{"compound": "IrPd2Al4", "space_group": "Cmmm", "method": "ML-DFT-r2SCAN", "modulus of rigidity [GPa]": 79}
{"compound": "Y3Rh3Zn", "space_group": "P42/m", "method": "ML-DFT-r2SCAN", "formation enthalpy [eV atom⁻¹]": -0.8}
{"compound": "Y0.21Ge0.26Se0.53 glass", "method": "ML-DFT-HSE06", "remark": "a learned potential made the glass", "predicted bandgap energy with band tails omitted [eV]": 2.4}
{"compound": "Cr2PoTe2", "space_group": "P-1", "method": "ML-r²SCAN, quasi-harmonic to first order", "r²SCAN orientation-averaged coefficient of linear thermal expansion at 300 K [×10⁻⁶ K⁻¹]": 15}
{"compound": "Mg2Sb3", "space_group": "R-3m", "system": "(0001) surface plane", "method": "ML-DFT-r2SCAN", "WF [eV]": 4.9}
{"compound": "K3H(CO3)", "space_group": "R-3c", "method": "ML-DFT-r2SCAN", "modulus of rigidity [GPa]": 12}
{"compound": "CsTl(SO4)2", "space_group": "P-3", "method": "ML-DFT-r2SCAN", "electron band mass [mₑ]": 1.5}
{"compound": "Be15CoS16", "space_group": "I-43m", "system": "beryllium interstitial", "method": "ML-r²SCAN with HSE06 band edges", "remark": "further charges may be stable", "donor level (0/1+) above Ev [eV]": 2.8}
{"compound": "C9H10N4O3", "space_group": "P-1", "system": "migration of the carbon vacancy, ion charge: 1, path: the easiest", "method": "ML-r²SCAN+rVV10 on a learned potential's paths", "migration energy barrier [eV]": 1.0}
{"compound": "MnAlGeMo2S5", "space_group": "P-1", "system": "neutral sulfur vacancy defect, under sulfur-rich conditions", "method": "ML-r²SCAN+rVV10", "defect formation enthalpy ΔHf [eV]": 3.4}
{"compound": "GaBO3 (gallium borate)", "space_group": "R-3c", "method": "ML-HSE06 with spin-orbit coupling where it matters, over all directions", "electron band mass [mₑ]": 0.5}
{"compound": "Be(0001) on a HfGeO4(001) substrate", "method": "ML-r²SCAN+rVV10 with HSE06 band edges", "ΦBn [eV]": 1.7}